ML estimates for materials that may not exist (not simulated directly)

1. CaIn10O16 (R3m), at 300 K: ML-DFT-r2SCAN lattice thermal conductivity κ_pure of isotopically pure material 5.9 W m⁻¹ K⁻¹
2. K2Y2B8TeO14 (R3): ML-DFT-r2SCAN static dielectric constant ε_0 6.8
3. orthorhombic ScZr4Ba8N11 (Pmc2_1, No. 26): ML-DFT-PBEsol modulus of elasticity in shear 25.9 GPa
4. amorphous Ge10Si10Ga2Se78: an ML model of a learned potential density ρ 3.73 g/cc
5. MgSn18O41 (P1): ML-r2SCAN+rVV10 bulk elastic modulus 177 GPa
6. α-triniobium octabromide: ML-r2SCAN+rVV10 modulus of elasticity in shear 18.4 GPa
7. Y35.4B6.2O50.2N8.2 glass: ML-r2SCAN+rVV10 (remark: a learned potential made the glass) modulus of elasticity in tension 104 GPa
8. P2/c GdTaO4(001)/Pm-3m BaSnO3(100): ML-r2SCAN+rVV10 with HSE06 band edges (remark: 4f levels left out) valence band offset (GdTaO4 relative to BaSnO3) -0.56 eV